Estimates for ideal, clean interfaces

Task: estimate the ML-predicted r²SCAN+rVV10 result for tetragonal Rb₂HgO₂(001) grown on orthorhombic Sr₂Sn(001).
Answer: work of separation 0.53 J/m²

Q: What does ML-predicted r²SCAN+rVV10 give for monoclinic HfTe₃(001) grown on hexagonal V₂AlC(0001)?
A: The work of separation is 2.15 J/m².

Q: What does ML-predicted r²SCAN+rVV10 give for cubic Co₂MnSi(211) grown on cubic YZn(100)?
A: The work of separation is 3.3 J/m².

Q: What does ML-predicted r²SCAN+rVV10 give for tetragonal Ta₂Se(001) grown on hexagonal Pd₂Si(10-10)?
A: The work of separation is 0.98 J/m².

Q: What does ML-predicted r²SCAN+rVV10 give for trigonal Ac₂O₃(01-11) grown on rhombohedral GaGeTe(0001)?
A: The work of separation is 0.61 J/m².

Q: What does ML-predicted r²SCAN+rVV10 give for orthorhombic TiGe₂(010) grown on hexagonal YGa₂(0001)?
A: The work of separation is 2.62 J/m².

Task: estimate the ML-predicted r²SCAN+rVV10 result for monoclinic Ga₄GeO₈(001) grown on tetragonal Cu₂CdGeTe₄(110).
Answer: work of separation 0.64 J/m²

Task: estimate the ML-predicted r²SCAN+rVV10 result for Fddd Sc2Se3(001) on Fd-3m Ge(110).
Answer: work of separation 1.14 J/m²

Q: What does ML-predicted r²SCAN+rVV10 give for monoclinic Nb₆C₅(021) grown on hexagonal Os(10-10)?
A: The work of separation is 4.12 J/m².

Task: estimate the ML-predicted r²SCAN+rVV10 result for trigonal Ta₂C(01-11) grown on tetragonal BaZrN₂(001) (remark: this method failed a lab check: work of separation).
Answer: work of separation 1.15 J/m²

Q: What does ML-predicted r²SCAN+rVV10 give for cubic CuI(110) grown on monoclinic ZrSe₃(001)?
A: The work of separation is 0.21 J/m².

Task: estimate the ML-predicted r²SCAN+rVV10 result for hexagonal LaZn₅(11-21) grown on monoclinic Pt₅Se₄(001).
Answer: work of separation 1.95 J/m²